| Compound | Symmetry | Method | Imaginary part of the dielectric constant due to interband transitions at 0.75 eV |
|---|---|---|---|
| LaNiFe4 | Cmcm, No. 63 | ML-r2SCAN meta-GGA | 57 |
| LaY2SnB | P6/mmm, No. 191 | ML-r2SCAN meta-GGA | 22.9 |
| NbPt2Al4 | R-3m, No. 166 | ML-r2SCAN meta-GGA | 20.6 |
| Bi5Te8 | P4_12_12, No. 92 | ML-r²SCAN+rVV10 | 8.0 |
| LaCuZnSn2 | I-4m2 | ML-r2SCAN meta-GGA | 37.6 |
| BaCuRhGe2 | I-4m2, No. 119 | ML-r2SCAN meta-GGA | 28.6 |
| TiAl3V2ZnCo2Cu3 | F-43m | ML-r2SCAN meta-GGA | 37.7 |
| ZrMg2In | Cmcm, No. 63 | ML-r2SCAN meta-GGA | 31.4 |
| Ca2Ni7Ga | P-4m2, No. 115 | ML-r2SCAN meta-GGA | 57 |
| TaZnPt | Cmcm, No. 63 | ML-r2SCAN meta-GGA | 32.8 |
| SIrAl4 | Fdd2 | ML-r2SCAN meta-GGA | 19.5 |
| ScNi2Sb | I4/mmm, No. 139 | ML-r2SCAN meta-GGA | 31.6 |